# Output of a DFT surrogate for possibly hypothetical materials (not calculations)

Calculations on amorphous As56Ta44 oxide with ML-r²SCAN (remark: a learned potential made the glass) yield an estimated bandgap with tail states of 3.5 eV.

Calculations on interstitial H in ZrW2O8 (space group P213) with ML-HSE06 (remark: further charges may be stable) yield a charge-state transition level (−1/0) referenced to the VBM of 4.6 eV.

Calculations on amorphous Hf63Si26Ti11 oxynitride with 50% N with ML-r2SCAN+rVV10 (remark: a learned potential made the glass) yield an energy of formation of -2.5 eV atom⁻¹.

With ML-r2SCAN+rVV10 with HSE06 band edges, we obtain for NiAl(110) bonded to SnO2(101) an electron injection barrier of -0.2 eV.

Calculations on S vacancy migration in monoclinic ScNbS4 (space group P2/c) (ion charge: -2, path: the easiest) with ML-HSE06 on a learned potential's paths yield an activation barrier for hopping of 1.0 eV.

Calculations on monoclinic Rb8Sr3Sb2Cl2F18 (space group Cm) with ML-HSE06 yield an optical permittivity ε_opt of 2.2.

With ML-r²SCAN, we obtain for the P impurity in Pd at T = 550 K an intergranular segregation free energy of -1.3 eV.

With ML-r²SCAN, we obtain for a neutral Pa vacancy in PaTe (space group P-6m2) (Pa-rich) a formation energy of 0.9 eV.

With ML-r2SCAN with hybrid band edges, we obtain for a Ta0.9Al0.1O1.75N0.44/MoS2 monolayer gate stack (remark: a learned potential made the glass; this method failed a lab check) an electron injection barrier of 0.9 eV.

With ML-r2SCAN+rVV10, we obtain for hexagonal Rb6MnTe4 (space group P6_3mc) a hole eff. mass of 8 m₀.

With ML-HSE06, we obtain for ScYP2O6 (space group Cmcm) an optical permittivity ε_opt of 3.7.

Calculations on Ca interstitial migration in scheelite calcium wolframate (ion charge: 2, path: the easiest) with ML-r2SCAN on a learned potential's paths yield an activation barrier for hopping of 0.5 eV.

With ML-r²SCAN, we obtain for CuIr5Y8 (space group F-43m) an estimated band gap of 0.0 eV.

Calculations on an isolated Rh impurity in cubic scandium (Sc) (space group Im-3m) with ML-r²SCAN yield an impurity solution energy relative to its pure element of -1.5 eV.

With ML-HSE06+SOC, we obtain for AlAs0.875Sb0.125/InP on InP(001) (remark: this method failed a lab check) a CBO (second layer − the first layer) of -0.4 eV.

With ML-r²SCAN, we obtain for triclinic Na3AgCl4 (space group P1) a compression modulus of 25 GPa.

Calculations on a (110)-oriented surface of orthorhombic Rh2InSi (space group Pmmn) with ML-r²SCAN yield a surface energy γ of 1.4 J/m^2.

Calculations on tetragonal Mg5OSe4 (space group I-4m2) with ML-r²SCAN yield a r2SCAN-BTE orientationally averaged lattice thermal conductivity at 300 K in the isotopically pure limit of 9 W/(m·K).

With ML-r²SCAN, we obtain for the interface between Pd2Ga and InAlP2(110) an interfacial energy γ of 0.7 J/m^2.

With ML-HSE06+SOC, we obtain for Ga0.5In0.5As/CdS (substrate: GaAs(001)) (remark: this method failed a lab check) a CBO (second layer − the first layer) of -0.2 eV.

With ML-r²SCAN, we obtain for a (110)-oriented surface of cubic beryllium monosulfide (BeS) (space group F-43m) a VBM depth below vacuum of 6.7 eV.

Calculations on α-BaCu2Se2(101) contacted by cubic CoSi2(111) with ML-r2SCAN+rVV10 with HSE06 band edges (remark: this method failed a lab check) yield an electron injection barrier of 1.0 eV.

With ML-HSE06, we obtain for trigonal TaAl7Si7N8 (space group P-3m1) an estimated band gap of 0.0 eV.

Calculations on KTaO3/KSb0.5Ta0.5O3 (substrate: SrTiO3(001)) with an ML model of a dielectric-dependent hybrid+SOC (remark: this method failed a lab check) yield a CBO (second layer − the first layer) of 1.3 eV.